Estimates for ideal, clean interfaces

Formula	Method	Remark	W_sep [J/m2]
LiTl (100) [Pm-3m] grown on Ba₃SnO (100) [Pm-3m]	estimated r2SCAN+rVV10	-	1.16
RhSi (100) [P2₁3] grown on BaS (100) [Fm-3m]	estimated r2SCAN+rVV10	this method failed a lab check: work of separation	1.39
ZrN (100) [Fm-3m] grown on Ta₅B₆ (010) [Cmmm]	estimated r2SCAN+rVV10	-	4.46
Ca₂SnO₄ (010) [Pbam] grown on Al₄C₃ (0001) [R-3m]	estimated r2SCAN+rVV10	-	1.99
SiTe₂ (0001) [P-3m1] grown on Nb₄O₅ (201) [P4₂/nmc]	estimated r2SCAN+rVV10	-	1.5
SnO₂ (110) [P4₂/mnm] grown on Na₂S (110) [Fm-3m]	estimated r2SCAN+rVV10	-	1.06
Li₃TaO₄ (001) [C2/c] grown on Ba₂MgWO₆ (100) [Fm-3m]	estimated r2SCAN+rVV10	-	2.29
Pmc21 AlGaN2(010) [wurtzite (10-10)] on I4/mmm CsAuCl3(112)	estimated r2SCAN+rVV10	-	0.49